Calculated results with some random noise added

[approximate hybrid DFT (HSE06)] monoclinic HfO₂, complex of interstitial oxygen and a titanium dopant on a hafnium site (Oᵢ–Ti_Hf): pair binding energy for neutral defects (> 0 is attractive) = 0.39 eV